Surrogate-model predictions

crystal; theory; remark; work of separation W_sep [J m-2]
YSe(100) on AlB2-type YSi₂(11-20); ML-r2SCAN+rVV10; -; 1.3
LaRh₂(111) on Cr₃C₂(001); ML-r2SCAN+rVV10; -; 3
ZrS(001) on TaMoN(001); ML-r2SCAN+rVV10; -; 1
Im-3m Na(111) on Fm-3m LaS(100); ML-r2SCAN+rVV10; -; 0.4
FeAl₆(111) on Ba₃Nb₂O₈(01-12); ML-r2SCAN+rVV10; this method failed a lab check: work of separation; 1
Bi(0001) on SrMoO4(112) (scheelite structure); ML-r2SCAN+rVV10; this method failed a lab check: a work of adhesion's change between two substrates; 0.3
Fd-3m HfMo2(111) on P63/mmc Ta2GaC(0001); ML-r2SCAN+rVV10; -; 6.3
Hf(0001)/V-ended cubic perovskite-structured SrVO₃(001); ML-r2SCAN+rVV10; this method has passed no lab check, and failed one on pairs that react; 3.6
F-43m HfPdSn(110) on Fd-3m C(100); ML-r2SCAN+rVV10; -; 5.1
VH₂(111) on LaYO₃(110); ML-r2SCAN+rVV10; this method failed a lab check: work of separation; 1.2
Rb₂Se₃(010) on Cu₃TaS₄(110); ML-r2SCAN+rVV10; -; 0.7
ScSb(100) on Sb₂Se₃(101); ML-r2SCAN+rVV10; this method failed a lab check: work of separation; 0.5